We used a machine-learned model to estimate what the named method would give for every value below; these are not calculations or measurements. Some random noise has been added.

With the ML-predicted r2SCAN+rVV10 functional, the interfacial work of separation (both surfaces relaxed, impurity retained by the one that binds it more strongly) for an interface holding O at 2.5 atoms per nm² between In(101) and C-ended ζ-Fe2N-type W2C(110) (remark: this method has passed no lab check, and failed one on pairs that react) works out to 1.6 J/m².
In this work, the work of separation (relaxed, with the impurity staying on whichever surface gives the lower energy) for the Os(0001)/TiSi2(010) (C54 structure) stack with 6.2 atoms/nm² of Si between the layers (remark: this method has passed no lab check, and failed one on pairs that react) at the ML-predicted r2SCAN+rVV10 level is 3.70 J/m2.
For Tl(0001) on Zr-ended 211 MAX-type Zr2SnC(0001) with 1.14 ML of O between them (remark: not checked against measurements), the interfacial work of separation (both surfaces relaxed, impurity retained by the one that binds it more strongly) expected from ML-predicted r2SCAN is 0.3 J/m².
Checked the ML-predicted r2SCAN relaxed film-substrate work of separation for an overlayer of Co(0001) on VB(111) (CrB structure) with P at 1/2 monolayer coverage at the buried interface (remark: not checked against measurements) and got about 2.7 J/m2.
For an overlayer of Sb(0001) on LaGaO3(120) (orthorhombic perovskite structure) with 1.60 ML of Al at the buried interface (remark: this method failed a lab check: a work of adhesion's change between two substrates), we find the ML-predicted r2SCAN+rVV10 relaxed film-substrate work of separation to be 1.1 J/m².
